Machine-learning estimates, not calculations

ML-estimated r2SCAN+rVV10 predicts that Ni3Sn4(100) [C2/m] on lanthanum oxysulfide (0001) [P-3m1] (remark: this method failed a lab check: work of separation) has a work of separation of 1.29 J/m².
ML-estimated r2SCAN+rVV10 gives diplatinum silicide (100) [I4/mmm] on BaCu2O2(001) [I4_1/amd] (remark: this method failed a lab check: work of separation) a work of separation of 1.4 J/m².
ML-estimated r2SCAN+rVV10 gives aluminum nitride (10-10) [P6_3mc] on neodymium oxyselenide (01-11) [P-3m1] a work of separation of 1.39 J/m².
ML-estimated r2SCAN+rVV10 predicts that NbGa3(001) [I4/mmm] on potassium niobate (010) [Amm2] (remark: this method failed a lab check: work of separation) has a work of separation of 1.32 J/m².
ML-estimated r2SCAN+rVV10 predicts that calcium(100) [Fm-3m] on Ti3AlC(100) [Pm-3m] has a work of separation of 1.55 J/m².
ML-estimated r2SCAN+rVV10 gives C49-structured titanium disilicide (111) covered by rhenium(0001) (remark: this method has passed no lab check, and failed one on pairs that react) a work of separation of 3.97 J/m².
ML-estimated r2SCAN+rVV10 predicts that Ag3Sn(001) [Pmmn] on thorium monotelluride (100) [Pm-3m] has a work of separation of 2.64 J/m².
ML-estimated r2SCAN+rVV10 gives KErS2(10-11) [R-3m] on antimony trisulfide (101) [Pnma] a work of separation of 0.55 J/m².
ML-estimated r2SCAN+rVV10 predicts that I4/mmm MoSi2(101) on Pm-3n W(110) has a work of separation of 4.76 J/m².
ML-estimated r2SCAN+rVV10 gives indium phosphide (110) [F-43m] on barium calcium tungstate (112) [I4/m] a work of separation of 0.89 J/m².
ML-estimated r2SCAN+rVV10 predicts that manganese antimonide (10-11) [P6_3/mmc] on Th2N2Te(101) [I4/mmm] (remark: this method failed a lab check: work of separation) has a work of separation of 1.56 J/m².
ML-estimated r2SCAN+rVV10 predicts that Fm-3m Ir(110) on P6/mmm ScB2(0001) has a work of separation of 5.76 J/m².
ML-estimated r2SCAN+rVV10 predicts that I4/mmm WSi2(110) on Im-3m Fe(111) has a work of separation of 4.21 J/m².
ML-estimated r2SCAN+rVV10 gives ruthenium dioxide (110) [P4_2/mnm] on Ba2OTe(001) [P4/nmm] (remark: this method failed a lab check: work of separation) a work of separation of 0.86 J/m².
ML-estimated r2SCAN+rVV10 predicts that Pnma NiSi(111) on P42/mnm CrO2(110) has a work of separation of 2.25 J/m².
ML-estimated r2SCAN+rVV10 predicts that TmTl(110) [Pm-3m] on HZO(10-2) [P2_1] [ferroelectric hafnia (210)] (remark: this method failed a lab check: work of separation) has a work of separation of 1.86 J/m².
ML-estimated r2SCAN+rVV10 gives Fm-3m BaO(100) on P42/nmc ZrO2(001) a work of separation of 0.47 J/m².
ML-estimated r2SCAN+rVV10 gives Ti2GaN(0001) [P6_3/mmc] on Ru2B3(10-11) [P6_3/mmc] a work of separation of 6.01 J/m².
ML-estimated r2SCAN+rVV10 gives I-43d Y2C3(100) on P4/nmm ZrS(001) a work of separation of 1.34 J/m².
ML-estimated r2SCAN+rVV10 predicts that AgLaOS(001) [P4/nmm] on barium orthovanadate (0001) [R-3m] has a work of separation of 0.8 J/m².
ML-estimated r2SCAN+rVV10 predicts that CaCd2Sb2(0001) [P-3m1] on MgPSe3(0001) [R-3] has a work of separation of 0.26 J/m².
ML-estimated r2SCAN+rVV10 gives neodymium monoselenide (100) [Fm-3m] on Hf3Te2(001) [I4/mmm] a work of separation of 0.61 J/m².
ML-estimated r2SCAN+rVV10 gives ScAl3N4(010) [Cm] [wurtzite (11-20)] on cobalt aluminate (111) [Fd-3m] a work of separation of 2.63 J/m².
ML-estimated r2SCAN+rVV10 gives Pm-3m YMg(100) on P-3m1 Er2O2Se(01-11) (remark: this method failed a lab check: work of separation) a work of separation of 1.81 J/m².